Surrogate-model predictions

zinc-blende GaAs, P on As moving with a neighbouring V_As carrying total charge +3; ML-estimated r2SCAN; migration barrier: 2.02 eV
beta-Ga2O3 [C2/m], As on Ga's site next to a vacancy of O; ML-predicted HSE06 (remark: shallow levels aren't counted); (+4/+2) level measured from the valence band maximum: 1.67 eV
h-BN [P63/mmc], Br on N's site next to interstitial Fe; ML-predicted HSE06; fixed-charge binding energy (q = 0): 1.63 eV
2H-AlN, Mn_Al-Zr_Al complex; surrogate HSE06; binding energy (positive if they attract) (between neutral defects): 3.06 eV
low quartz (SiO2), As_Si substitutional defect next to the K-on-Si substitution; ML-estimated HSE06 (remark: shallow levels aren't counted); transition level above valence band (-1/-2): 3.02 eV
alpha-Al2O3 [R-3c], Ni_i interstitial beside an extra, interstitial H atom; ML-estimated HSE06 (remark: shallow levels aren't counted); ε(+3/+2) above the valence band maximum: 2.45 eV
wurtzite GaN, +4 state of Se on interstitial sites; ML-HSE06; migration barrier: 1.56 eV
monoclinic ZrO2 [P21/c], single Sn atom replacing Zr directly beside a vacancy on the Zr sublattice; ML-predicted HSE06; binding energy (attraction positive) for Sn_Zr(-2) + v_Zr(-4) → Sn_Zr–v_Zr(-6): -0.85 eV
wurtzite ZnO [P63mc], F_O substitution next to P on the O site; ML-HSE06; binding energy (positive if they attract) (between neutral defects): 1.66 eV
4H-SiC [P63mc], palladium in place of one silicon atom beside a P_C substitution; estimated HSE06; binding energy (positive if they attract) (Fermi level at mid-gap): 0.97 eV
cubic Y2O3 [Ia-3], nearest-neighbor pair of a C_i interstitial and zirconium at an yttrium site; ML-HSE06 (remark: shallow levels aren't counted); transition level above valence band (+3/+2): 2.42 eV
β-Si3N4, one Si atom in an interstitial position immediately neighbouring one B atom in place of a host Si atom; surrogate HSE06; fixed-charge binding energy (q = -3): -0.25 eV
ZrSiO4 [I41/amd], Mn_Zr-Te_O complex; estimated HSE06; energy lowering upon pairing, Mn_Zr(-2) + Te_O(0) → Mn_Zr–Te_O(-2): 0.82 eV
cubic AlAs, hafnium substituting for aluminum paired with an aluminum vacancy; ML-estimated HSE06; binding energy (positive if they attract) (Fermi level at the valence band's top): 0.23 eV
polar orthorhombic HfO2, nearest-neighbor pair of interstitial O and an extra, interstitial Mn atom; ML-predicted HSE06; binding energy evaluated at the host's own trapped hole's level: -1.5 eV
bulk 2H-MoS2, F on S's site next to interstitial Fe; ML-HSE06 (remark: shallow levels aren't counted); thermodynamic +1/0 level above the valence band: 1.08 eV
2H-WSe2, Zn at a site normally held by W as a nearest neighbour of As substituting for W; estimated HSE06 (remark: shallow levels aren't counted); energy of the -1/-2 transition above the valence band top: 0.77 eV
bixbyite In2O3, Be_In-N_O complex; ML-HSE06 (remark: shallow levels aren't counted); +4/+3 transition level relative to the CBM (downward): 1.43 eV
TaC, Mo on C moving with a neighbouring V_C, rock-salt; ML-predicted r2SCAN; rate-limiting migration barrier: 4.16 eV
diamond cubic Si, Pt_Si-Co_i complex; surrogate HSE06; binding energy of the +1 complex: 0.63 eV
tetragonal SrTiO3, Fe at a Ti site beside Ca on the Ti site; estimated HSE06 (remark: shallow levels aren't counted); thermodynamic charge transition level (+1/0) from the valence band: 0.81 eV
BeO, Pt on interstitial sites in charge state 0, wurtzite; surrogate r2SCAN; migration barrier: 1.09 eV
fluorite CeO2, V_Ce-N_i pair; ML-HSE06; binding energy (positive if they attract) (v_Ce(-4) + N_i(+2) → v_Ce–N_i(-2)): 3.25 eV
rutile TiO2 [P42/mnm], Zn_Ti-Zr_Ti pair; surrogate HSE06 (remark: shallow levels aren't counted); transition level for 0/-2 relative to the VBM: 0.63 eV
zinc-blende ZnTe, P occupying one Te site adjacent to Re occupying one Zn site; surrogate HSE06 (remark: shallow levels aren't counted); transition level above valence band (-1/-2): 2.2 eV
cubic ZnSe, F at an interstitial site and substitutional Te on the Se site on neighbouring sites; ML-HSE06; pair binding energy for a Fermi level at the valence band's top: 0.78 eV
tetragonal rutile SnO2, single Ca atom replacing Sn with Al substituting for Sn as its nearest neighbour; ML-estimated HSE06 (remark: shallow levels aren't counted); thermodynamic -2/-3 level above the valence band: 2.13 eV
MgO [Fm-3m], vacancy-mediated P diffusion, rock-salt, on O's site, paired with a vacancy of O, charge +1; surrogate r2SCAN; hopping barrier for long-range diffusion: 2.96 eV
HfZrO4 [Pc], Li on Zr's site next to Si on Zr's site, an ordered alloy; estimated HSE06; binding energy (positive if they attract) (between neutral defects): 1.22 eV
Co [P63/mmc], phosphorus migration by the vacancy mechanism, hcp, on Co's site, paired with a vacancy of Co; ML-estimated r2SCAN; rate-limiting migration barrier: 0.83 eV
InP [F-43m], Lu on interstitial sites [+3], zinc-blende; ML-predicted r2SCAN; diffusion barrier: 1.93 eV
crystalline InGaZnO4, with Ga and Zn ordered in rows, Be_In-Li_i pair; ML-HSE06; defect-pair binding energy for Be_In(+1) + Li_i(+1) → Be_In–Li_i(+2): 0.22 eV